Estimates only: a machine-learned model predicted what each named method would give, and no value below is a calculation or measurement. Some random noise has been added.

We consider a complex of manganese at an interstitial site and zirconium at an interstitial site in bixbyite diindium trioxide, for which the ML-estimated HSE06 binding energy (positive if they attract) (between neutral defects) is -0.8 eV.
Applied to the Rh/Ge (100) interface with the aluminum-on-Ge substitution (remark: an idealized interface), ML-estimated r²SCAN gives the interfacial dopant segregation energy as -1.38 eV.
Applied to As on Al's site next to interstitial Ag in α-Al2O3 (R-3c), ML-estimated HSE06 gives the E_b for neutral defects (energy cost of separating the pair) as 2.09 eV.
Note on beryllium on the W sublattice adjacent to the lithium adatom in monolayer WSe$_2$: binding energy (energy released when two neutral defects form a neutral pair) with ML-estimated HSE06 is 2.37 eV.
The ML-estimated HSE06 functional places the binding energy (positive if they attract) (between neutral defects) for O-site Br neighboring O-site Si in anatase (TiO2) at about 0.31 eV.
If ML-estimated r²SCAN is used for interstitial zirconium placed at the Hf$_3$Si$_2$-on-Si (111) interface (remark: an idealized interface), the resulting segregation energy (energy change on moving the dopant from inside the semiconductor to its most stable interface site) is -1.7 eV.
Question: For a single titanium interstitial attached to a vacancy decorated with two In on adjacent substitutional sites in diamond cubic Si (Fd-3m) (remark: all defects neutral), what is the incremental interstitial binding energy in ML-estimated HSE06? Answer: 1.97 eV.
ML-estimated r²SCAN predicts the dopant segregation energy for a single oxygen interstitial at the buried interface of V$_3$Si-covered SiGe (110) (remark: an idealized interface) to be -1.1 eV.
